Estimated by a model fitted to DFT

formula	symmetry	system	functional	remark	result
ceria (CeO2)	Fm-3m	Ga_Ce substitution paired with a Sc_Ce substitution	ML-HSE06	-	energy released by the reaction Ga_Ce(0) + Sc_Ce(+1) → Ga_Ce–Sc_Ce(+1) 0.96 eV
α-quartz SiO2	-	complex of substitutional Ca on the Si sublattice and Zn substituting for Si	ML-estimated HSE06	-	binding energy with the Fermi level at the valence band's top 2 eV
4H-SiC	P63mc	Se on the C sublattice and a single C interstitial side by side	ML-HSE06	shallow levels aren't counted	position of the +3/+2 level above the VBM 0.41 eV
β-Ga2O3	C2/m	Al_Ga-C_Ga complex	estimated HSE06	-	binding energy for Al_Ga(0) + C_Ga(+2) → Al_Ga–C_Ga(+2) 0.06 eV
monoclinic HfO2	-	molybdenum in place of one hafnium atom next to substitutional yttrium on the hafnium sublattice	surrogate HSE06	shallow levels aren't counted	ε(-1/-2) referenced to the valence band edge 4.82 eV
α-Al2O3	R-3c	Be substituting for Al with Si occupying one Al site as its nearest neighbour	estimated HSE06	shallow levels aren't counted	transition level above valence band (+1/0) 0.78 eV
In2O3	Ia-3	Te hopping via vacancies, bixbyite, on O's site, paired with a vacancy of O, charge 0	ML-r2SCAN	-	hopping barrier for long-range diffusion 3.14 eV
h-BN	P63/mmc	Cl_i defect as a nearest neighbour of Sn at a site normally held by B	ML-estimated HSE06	-	binding energy (positive if they attract) (Sn_B(+1) + Cl_i(-1) → Sn_B–Cl_i(0)) 2.56 eV
wurtzite GaN	-	Al substituting for Ga and substitutional Mo on the Ga site side by side	ML-predicted HSE06	-	binding energy of the pair in charge state 0 0.02 eV
rhombohedral LaAlO3	-	mobile interstitial S in charge state -2	estimated r2SCAN	-	rate-limiting migration barrier 1.46 eV
rutile SnO2	P42/mnm	As on Sn's site next to Cl on O's site	ML-estimated HSE06	-	binding energy of the complex formed via As_Sn(+1) + Cl_O(+1) → As_Sn–Cl_O(+2) -0.17 eV
litharge-type SnO	-	diffusing Hf interstitials, q = +1	ML-r2SCAN	-	migration barrier 1.2 eV
monoclinic ZrO2	-	In on Zr's site next to Y on Zr's site	surrogate HSE06	shallow levels aren't counted	0/-2 thermodynamic level (from VBM) 1.17 eV
InP	F-43m	substitutional Al on the In sublattice diffusing with a In vacancy [-3], zinc-blende	estimated r2SCAN	-	energy barrier for diffusion (excluding formation) 2.28 eV
wurtzite AlN	-	H_i-Na_i complex	ML-predicted HSE06	shallow levels aren't counted	thermodynamic +2/0 level above the valence band 2.62 eV
2H-WSe2	P63/mmc	first-neighbour pair formed by Ni at an interstitial site and one Nb atom in place of a host W atom	estimated HSE06	-	fixed-charge binding energy for Nb_W(-1) + Ni_i(+1) → Nb_W–Ni_i(0) 0.5 eV